Estimates, from a fitted model

Columns: ML-estimated refractive index; ML-estimated energy gap [eV]
Rb2Sr2(SO4)3, 1.6 7.42
CaAl2Ge2O8, 1.6 5.79
CsPb0.81Sn0.19I3, 2.6 1.52
Pb0.591Mg0.277Ba0.132F1.4Cl0.6, 1.8 4.88
Cs3KCeICl6, 1.6 3.45
Cs2Mg2S3O12, 1.5 7.49
KRbMg2F6, 1.4 10.94
EuNaO6Ti2 (R3c, no. 161), 2.2 2.88
PbC2O5, 1.9 4.78
In8Co3NiO16, 2.1 2.54
ZrOSe, 2.8 2.30
InSeCl7, 1.9 3.09
CsK6Hg4Cl15, 1.6 3.87
SmCuH3SO7 (Pnma, no. 62), 1.7 3.29
Ba0.83Cd0.17F2, 1.5 8.09
NiSb2(H4O3)6, 1.6 4.39
CoH4(IO)2, 1.9 3.12
BaLuScCoO5, 2.1 2.23
Pb0.552Cd0.2457Mg0.0273Sr0.175F2, 1.7 5.51
SiI8N2F6, 2.1 2.19
Cd0.4Zn0.6O, 2.1 2.71
YbGdO3, 2.0 4.27
K3NaFeI6, 1.8 2.54
SiZr2F12 (C2/m), 1.4 8.64
Rb2Co2Se3O12, 1.7 3.44
Cs0.986Te0.6795O0.0755Sb0.259, 2.3 1.64
SrF2H4O2, 1.5 8.06
Li2FeH4BrO4, 1.7 2.79
Na14Fe4O13, 1.8 2.16
K2Fe2Mo3O12, 1.9 1.98
Fe1.8Mn0.2O3, 2.7 2.03
KCs2AsO4, 1.6 4.99